# Values estimated by a neural network for materials that may not exist (not simulated directly)

a-HfO2/crystalline Hf3TiN4 interface, interfacial oxygen 2 nm⁻²
functional: ML-r2SCAN
remark: a learned potential made the glass
unrelaxed work of separation: 4.4 J/m²

a-HfO2/crystalline ScTaN2 interface
functional: ML-r2SCAN
remark: a learned potential made the glass
unrelaxed work of separation: 2.2 J/m²

TaNb on amorphous Al2O3
functional: ML-r2SCAN
remark: a learned potential made the glass
unrelaxed work of separation: 3.0 J/m²

a-HfO2/LaPt interface, interfacial oxygen 4.5 nm⁻²
functional: ML-r2SCAN
remark: a learned potential made the glass
unrelaxed work of separation: 3.4 J/m²